These calculated values have been blurred a little, so none is exact

Task: estimate the approximate HSE06 result for a complex of Ga substituting for Si and a H interstitial defect in quartz (silicon(IV) oxide) in P3_221.
Answer: (0/2-) defect level above the top of the valence band 6.77 eV

Q: What does approximate HSE06 give for a complex of Si substituting for Al and Zn substituting for Al in alpha-aluminium oxide in R-3c?
A: The (+/0) defect level above the top of the valence band is 0.5 eV.

Q: What does approximate HSE06 give for a complex of Al substituting for Hf and Zr substituting for Hf in m-hafnium dioxide (remark: the host may rearrange around Al_Hf–Zr_Hf(+1))?
A: The (+/0) defect level above the top of the valence band is 0.75 eV.

Q: What does approximate HSE06 give for a complex of La substituting for Zr and a missing O atom in zircon (ZrSiO4)?
A: The (-/2-) defect level above the top of the valence band is 6.57 eV.